These calculated values have been blurred a little, so none is exact.

The approximate HSE06 hybrid DFT result for the Eb (> 0 is attractive) for EF = Ev + Eg/2 of Si incorporated on the In sublattice paired with Si incorporated on the In sublattice in CuAu-I ordered InGaAs₂ (an ordered alloy) is 0.1 eV.
With the approximate PBE0 functional, the Eb (> 0 is attractive) for (Ge_Al-v_N) (q = -2) from Ge_Al (q = -1) + v_N (q = -1) for a N vacancy defect paired with Ge incorporated on the Al sublattice in AlN works out to about 2.9 eV.
Based on approximate HSE06 hybrid DFT, the migration barrier in all three dimensions for the Si–vacancy pair moving on the In sublattice in bixbyite In₂O₃ (#206, q=-2) is estimated at about 1.90 eV.
Checked the approximate r²SCAN (VASP, on a learned potential's structure, cutoff ev: 450, mesh ang: 45) average segregation energy per defect for a Σ17(530) copper grain boundary with sulfur replacing the host atom at the compact site and got about -1.07 eV.
For the charge-state transition level (1-/2-) under the CBM of a substitutional O dopant paired with a substitutional Ge dopant in C (#227), approximate HSE06 hybrid DFT yields about 0.6 eV.
Next is GaP on Si(001) with S incorporated on Si sites at the interface (1.69×10¹⁴ per cm²), where approximate HSE06 hybrid DFT puts the segregation energy relative to bulk silicon at -0.34 eV.
The ideal work of separation with unrelaxed surfaces obtained with approximate r2SCAN meta-GGA for a crystalline W₃ZrC₄/HfO₂ gate stack, with 4.5 interfacial O atoms per nm² (remark: a learned potential made the glass) is 2.8 J/m^2.
For Ti incorporated on the Mo sublattice paired with F incorporated on the S sublattice in 2H-MoS₂, the approximate HSE06 hybrid DFT Eb (> 0 is attractive) for neutral pair from neutral constituents is 2.1 eV.
For single-layer h-BN in contact with NiSi₂ (111), approximate r²SCAN+rVV10 gives the work of separation without relaxation as about 0.48 J/m^2.
[approximate r2SCAN meta-GGA] The ΔE relative to the closest pair (lowest found, q = -1, d = 4.5 Å) for B on Ga's site next to Mg on Ga's site in wurtzite GaN (P63mc) is 0.20 eV.
The value we adopt for the approximate r2SCAN meta-GGA valence band lineup (Si₀.₇₅Ge₀.₂₅ measured from Si) of the interface of Si0.75Ge0.25 on Si(001) (remark: the alloy is an ordered stand-in) is about 0.28 eV.
Using approximate r²SCAN+rVV10 with HSE06 band edges, we find that the hole injection barrier for Pm-3m LaPd3(111) on P4bm Ba2TiSi2O8(100) (remark: this method failed a lab check: a barrier's change between two metals on one substrate) is 4.65 eV.
Our approximate r²SCAN with HSE06 band edges estimate of the hole injection barrier for an Al/InGaAs₂ (110) Schottky contact (remark: this method failed a lab check: a barrier's change between two contacts on one III–V crystal; this method failed a lab check: a barrier's change between two nitrides or other such compounds on Si or Ge) is about 1.06 eV.
In the approximate r²SCAN (VASP, unrelaxed, k points: 4, spin orbit: False) description of sample 1 of the junction between amorphous Ti₀.₅₀Ge₀.₅₀ and the underlying Ge with one Sb atom in an interstice of the film (site 1, coordination shell of 3 Ti and 5 Ge), the energy change on segregation from the bulk is about 0.66 eV.
For N incorporated on the O sublattice paired with In incorporated on the Ga sublattice in beta-Ga₂O₃, the metastable charge-state transition level (2+/1+) under the CBM at the approximate HSE06 hybrid DFT level of theory is about 4.05 eV.
